Every entry in this file is a machine-learned estimate of what the listed functional would return, not a calculated or measured result. Some random noise has been added.

According to ML-HSE06, the binding energy Eb (> 0 is attractive) for neutral defects for a niobium–gallium defect pair (Nb(Ge)–Ga(Ge)) in α-Ge equals 0.47 eV.
For Mg on Si's site next to S on Si's site in zinc-blende SiGe (F-43m, an ordered alloy), the association energy (energy released on pairing) for neutral pair from neutral constituents at the ML-HSE06 level of theory is 1.6 eV.
In the case of the interface between Au(111) and MoN-ended MoN(11-20) (δ-MoN structure) containing a sheet density of 7.2e14 magnesium atoms per cm² (remark: this method has passed no lab check, and failed one on pairs that react), the impurity-modified work of separation from ML-r2SCAN+rVV10 is 3.07 J/m2.
For a N–As defect pair (N_i–As_O) in A-La2O3, the binding energy (positive if they attract) (between neutral defects) at the ML-HSE06 level of theory is 0.9 eV.
ML-r2SCAN interfacial segregation energy for a single carbon atom replacing Si at an interface site in the VH2/Si(001) stack (remark: an idealized interface): about -0.9 eV.
In the ML-r2SCAN+rVV10 description of an overlayer of Co(0001) on ScPO4(100) (zircon structure) with 1.1e15 atoms/cm² of fluorine at the buried interface (remark: this method failed a lab check: a work of adhesion's change between two substrates), the film-substrate work of separation (including relaxation, with the impurity remaining on the surface where it is more stable) is 0.54 J/m2.
For TaN-ended Ta2N(-12-11) (ε-Fe2N structure) coated with Sb(0001), with hydrogen at a coverage of 1.86 ML at the boundary (remark: this method has passed no lab check, and failed one on pairs that react), the work of separation (relaxed, with the impurity staying on whichever surface gives the lower energy) expected from ML-r2SCAN+rVV10 is 0.5 J/m2.
Within ML-r2SCAN, the film-substrate work of separation (including relaxation, with the impurity remaining on the surface where it is more stable) for Cr(110) deposited over nitrogen at a coverage of 0.14 ML on Ti-ended Ti5Si3(0001) (Mn5Si3 structure) (remark: not checked against measurements) comes to about 3.4 J/m2.
In this work, the pairing energy (neutral defects, > 0 is attractive) for Moᵢ–Hfᵢ in GaSb at the ML-HSE06 level is 0.5 eV.
We report the ML-r2SCAN dopant segregation energy for one selenium atom in place of a host Si atom located at the Si(110)/NbGe2 boundary (remark: an idealized interface) as -2.4 eV.
The ML-HSE06 value of the binding energy E<sub>b</sub> (positive if bound) for neutral defects for a S–Zr defect pair (S<sub>O</sub>–Zr<sub>i</sub>) in bixbyite In<sub>2</sub>O<sub>3</sub> (Ia-3, cubic) is about -0.4 eV.
For an extra manganese atom between lattice sites bound to a single Mg3V defect in diamond cubic Si (Fd-3m, No. 227), the interstitial trapping energy (energy before capture minus energy after, neutral charge states throughout) at the ML-HSE06 level of theory is 3.03 eV.
Turning to C at an interstitial site next to an Au substitutional in germanium, the ML-HSE06 E_bind for neutral pair from neutral constituents (isolated defects minus complex) amounts to about 1.2 eV.
System: the NbCo2Ga/Si(001) interface with an interstitial titanium atom (remark: an idealized interface); functional: ML-r2SCAN; segregation energy (best interface site versus semiconductor bulk, negative values favour pile-up): about -1.42 eV.
For a system consisting of a complex of a substitutional Co impurity and the Au interstitial (Co_{Si}–Auᵢ) in Si, the ML-HSE06 binding energy E_b (neutral pair from neutral constituents, positive if bound) is 2.0 eV.
In the case of Sc on Ga's site next to Ta on Ga's site in CuAu-I ordered InGaAs2 (P-4m2, an ordered alloy), the binding energy (positive if they attract) (between neutral defects) from ML-HSE06 is about 0.5 eV.
